Machine-learning estimates, not calculations

## beta-trisilicon tetranitride (P63/m), complex of the vanadium interstitial and substitutional Zr on the Si site
ML-predicted HSE06 hybrid DFT results
remark: shallow levels aren't counted
(−1/−2) level relative to the valence band maximum: 5.24 eV

## yttrium(III) oxide (Ia-3), Sr interstitial migration, bixbyite, q = +2
ML-predicted r2SCAN meta-GGA results
migration barrier: 1.82 eV

## wurtzite zinc monoxide (P63mc), complex of the Li interstitial and a missing O atom
estimated HSE06 hybrid DFT results
binding energy for neutral pair from neutral constituents (> 0 is attractive): 0.1 eV

## wurtzite aluminium nitride, complex of substitutional Mn on the Al site and substitutional As on the N site
ML-HSE06 hybrid DFT results
binding energy for (As_N-Mn_Al)⁻¹ formed from As_N⁰ + Mn_Al⁻¹ (> 0 is attractive): 0.32 eV

## 4H-carborundum, complex of substitutional Sr on the C site and substitutional S on the C site
surrogate HSE06 hybrid DFT results
binding energy for Fermi energy at the valence band edge (> 0 is attractive): -1.6 eV

## zirconium oxide (P21/c), Cr interstitial migration, monoclinic, q = 0
estimated r2SCAN meta-GGA results
migration barrier: 2.44 eV

## molybdenum(IV) sulfide (P63/mmc), H interstitial migration, bulk 2H, q = +1
surrogate r2SCAN meta-GGA results
migration barrier: 0.6 eV

## sinoite (disilicon dinitride oxide), complex of the Cu interstitial and substitutional Se on the N site
ML-estimated HSE06 hybrid DFT results
remark: shallow levels aren't counted
(0/−2) level relative to the valence band maximum: 5.87 eV

## quartz (silicon(IV) oxide) (P3221), complex of the Li interstitial and substitutional P on the Si site
estimated HSE06 hybrid DFT results
binding energy for neutral pair from neutral constituents (> 0 is attractive): 3.88 eV

## α-aluminium oxide, complex of substitutional Zr on the Al site and substitutional Sr on the Al site
ML-predicted HSE06 hybrid DFT results
binding energy for (Sr_Al-Zr_Al)⁻² formed from Sr_Al⁻¹ + Zr_Al⁻¹ (> 0 is attractive): -0.02 eV

## diamond cubic elemental silicon, complex of the Mn interstitial and the Mn interstitial
surrogate HSE06 hybrid DFT results
binding energy for neutral pair from neutral constituents (> 0 is attractive): 1.13 eV

## h-boron nitride (P63/mmc), complex of the Na interstitial and substitutional P on the N site
ML-predicted HSE06 hybrid DFT results
binding energy for (P_N-Na_i)⁻¹ formed from P_N⁰ + Na_i⁻¹ (> 0 is attractive): 2.51 eV